Formula, Symmetry, System, Theory, Remark, Result
Al2SbVO6, P-1, -, ML-r2SCAN+U, -, predicted energy band gap 1.2 eV
Sn4TiSb2, "R-3m, No. 166", -, ML-r2SCAN+rVV10, -, shear modulus 30 GPa
glassy silicon zirconium scandium oxynitride (Si0.84Zr0.1Sc0.06O1.689N0.188), -, -, ML-DFT-r2SCAN, a learned potential made the glass, formation energy -2.8 eV/atom
Ti2N/InAs(110) contact, -, -, ML-DFT-r2SCAN, -, interface energy 0.9 J m-2
Ba4AuSb2, "P2, No. 3", -, ML-DFT-HSE06, -, predicted energy band gap 0.1 eV
sulvanite-type Cu3VSe4(100)/cubic BaSnO3(100) interface, -, -, ML-r2SCAN+rVV10, this method failed a lab check, interface separation energy 1.0 J m-2
glassy zirconium strontium oxynitride (Zr0.57Sr0.43O0.658N0.608), -, -, ML-DFT-r2SCAN, a learned potential made the glass, total dielectric constant (electronic + ionic) 20
TiOBr homobilayer, -, -, ML-r2SCAN+rVV10, this method failed a lab check, separation work 0.23 J m-2
HfRh3B, "Pm-3m, No. 221", (110) facet, ML-DFT-r2SCAN, -, work function φ 4.0 eV
RuAl(110)/Re-terminated ReB2(0001) interface, -, -, ML-r2SCAN+rVV10, this method failed a lab check, work of interfacial separation per unit area 5.1 J m-2
amorphous Si73Nb27 oxynitride with 31% N, -, -, ML-r2SCAN+rVV10, a learned potential made the glass, Young's modulus E 107 GPa
Ba2GaGeN, "P21/m, No. 11", "Si_N, at the chemical potential limit most favorable to the defect", ML-r2SCAN+rVV10 with HSE06 band edges, further charges may be stable, formation energy with the Fermi level at midgap 2.7 eV
BaSrCu2S3, "P212121, No. 19", (001) facet, ML-DFT-r2SCAN, -, surface energy γ 0.6 J m-2
SrLa6Te8, Fm-3m, -, ML-r2SCAN+rVV10, -, predicted energy band gap 0.0 eV
"AlP–AlxGa1−xP (x = 0.125) heterointerface, coherently strained to (110)-oriented In0.125Al0.875P", -, -, ML-HSE06 + spin-orbit coupling, this method failed a lab check, valence band discontinuity ΔE_v (positive if higher in AlP) -0.6 eV
HfNi4Ga, "F-43m, No. 216", (110) facet, ML-DFT-r2SCAN, -, work function φ 4.3 eV